1. Na6MnVO8 (P4/mmm): ML-r2SCAN+U hole effective mass in the ab plane 9.3 m₀
2. Sc₃RhGa₂ (P3̄m1, No. 164): ML-DFT (r2SCAN) volume 17.9 Å³/atom
3. CoTiSbO6 (P-31c): ML-r2SCAN+U electron effective mass m_e* along the c direction 10.4 m₀
4. CaTi2O5 (P-1), at 300 K: ML-DFT (r2SCAN) lattice thermal conductivity κ_L for 100 nm grains 2.91 W/(m K)
5. BaMgCoF₇ (Cc, No. 9): ML-r2SCAN+U and HSE06 maximum longitudinal piezoelectric strain coefficient 4.9 pC/N
6. Zn4CoO5 (P3m1): ML-r2SCAN+U spontaneous magnetization 0.001 T
7. Sr₁₂V₆Cu (Im3̄, No. 204): ML-DFT (r2SCAN) bulk resistivity × electron mean free path 59.5 ×10⁻¹⁶ Ω m²
8. BaCuSn (P6̄m2, No. 187): ML-DFT (r2SCAN) root-mean-square Fermi velocity 5.15 ×10⁵ m/s
9. Rb18Cu2Ge5RuO7 (Amm2): ML-DFT (r2SCAN) largest local moment 0.72 μB
10. MnAcZr₂O₅N (P31m, No. 157): ML-r2SCAN+U spontaneous magnetization 0.001 T
11. P4/mmm CoPt(100) on P-31c Ti3O(10-10): ML-r2SCAN+rVV10 work function difference (CoPt minus Ti₃O) 1.61 eV
12. Pt₃Al₅Ta (C2/c, No. 15): ML-DFT (r2SCAN) elastic stiffness constant C12 132 GPa
13. V₂MnGe (Ama2, No. 40): ML-DFT (r2SCAN) bulk resistivity × electron mean free path 21.8 ×10⁻¹⁶ Ω m²
14. C13H9RbP4O3 (Cc): ML-r2SCAN+rVV10 shifted to the HSE06 gap threshold energy for direct absorption of 1 per micrometer 4.14 eV
15. (001)-oriented BaCrF₅ surface (C2/c, No. 15): ML-r2SCAN+U filled surface-state level above E_v 0.396 eV
16. MnW3N (Pm-3m): ML-DFT (r2SCAN) ⟨ε_2^inter⟩ (800–2500 nm) 48.0
17. KYb(SeO4)2 (C2/m): ML-r2SCAN + SOC VB spin-splitting coefficient α 0.0000 eV Å
18. TiWO₄ (Pnc2, No. 30): ML-r2SCAN+U longitudinal sound velocity 6.76 km s⁻¹
19. Sr₅IrAu₂ (I4/mcm, No. 140): ML-DFT (r2SCAN) spin polarisation of the current -8 %
20. AgRu(PO₄)₂ (C2/m, No. 12), temp. 300 K: ML-DFT (r2SCAN) lattice thermal diffusivity 1.32 mm²/s
21. Zn3Se2S (Immm): ML-DFT (r2SCAN) F_vib including zero-point energy at 298 K -34 meV atom⁻¹
22. Ba₆InGa (I4/mmm, No. 139): ML-DFT (r2SCAN) bulk resistivity × electron mean free path 42.7 ×10⁻¹⁶ Ω m²
23. NbPt3Si (Cmcm): ML-DFT (r2SCAN) bare intraband plasma frequency ħω_p 3.39 eV
24. HgZnSn₂P₄ (I4̄, No. 82), temp. 300 K: ML-DFT (r2SCAN) heat-capacity-weighted anharmonic linewidth-to-frequency ratio in percent 0.79